These calculated values have been blurred a little, so none is exact

approximate HSE06 gives an empty Si lattice site immediately neighbouring one F atom in place of a host O atom in α-quartz SiO2 (remark: the host may rearrange around F_O(0)) a binding energy, neutral complex from neutral partners of 5.63 eV.

approximate HSE06 gives a single H interstitial paired with La occupying one Hf site at nearest-neighbour distance in monoclinic HfO2 [P21/c] (remark: the host may rearrange around La_Hf–H_i(+2); the host may rearrange around La_Hf(+2)) a binding energy when E_F lies at the host's own trapped hole's level of -0.09 eV.

approximate HSE06 gives C on Si's site next to interstitial N in 4H-SiC (remark: C_Si–N_i(0) can rearrange into a lower defect; C_Si–N_i can rearrange into a lower defect; N_i can rearrange into a lower defect) a binding energy in the neutral charge state of 2.6 eV.

approximate HSE06 predicts that F on O's site in alpha-Al2O3 [R-3c] has a thermodynamic charge transition level (+1/-1) from the valence band of 7.29 eV.

approximate HSE06 predicts that an As_Ga substitution next to Mg replacing a Ga atom in zinc-blende GaAs [F-43m] has a binding energy at E_F = the conduction band's bottom of -0.16 eV.